Surrogate-model predictions for materials that may not exist (not simulated directly).

formula, space group, theory, remark, spin polarisation of current [%]
Ti3Ga11Fe6Cu2Ni2, P-4m2, ML-r2SCAN meta-GGA, -, 26
intermetallic PrNi4Zn, "F-43m, no. 216", ML-r2SCAN meta-GGA, 4f moments left out, -15
ruthenium aluminum silicide Ru2AlSi, "P4/mmm, no. 123", ML-r2SCAN meta-GGA, -, -2
intermetallic MoFeRu2, "Fm-3m, no. 225", ML-r2SCAN meta-GGA, -, -22
lanthanum bismuth nickel oxide La2BiNiO6, "P2_1/c, no. 14", ML-r²SCAN+U, -, 25
intermetallic NbCrPt2, "P4/mmm, no. 123", ML-r2SCAN meta-GGA, -, -31
Ni5Hf4Au, C2/m, ML-r2SCAN meta-GGA, -, 5
intermetallic MnRh6Co, "Fm-3m, no. 225", ML-r2SCAN meta-GGA, -, 5
intermetallic V2Ni2Pd2Pt, "C2/m, no. 12", ML-r2SCAN meta-GGA, -, -2
LaCoSiH, P4/nmm, ML-r2SCAN meta-GGA, -, 24
intermetallic Mn3Ni4, "I4/mmm, no. 139", ML-r2SCAN meta-GGA, -, 41
calcium chromium rhenium oxide Ca2CrReO6, "Fm-3m, no. 225", ML-r²SCAN+U, -, -100
Mn4SbN2, "Cmcm, no. 63", ML-r2SCAN meta-GGA, -, 14
U3Si3RuPt3, "P4/nmm, no. 129", ML-r2SCAN meta-GGA, -, -48
intermetallic Sr2IrGa3, "R-3m, no. 166", ML-r2SCAN meta-GGA, -, 6
intermetallic Ni3Zn4, "I4/mmm, no. 139", ML-r2SCAN meta-GGA, -, 29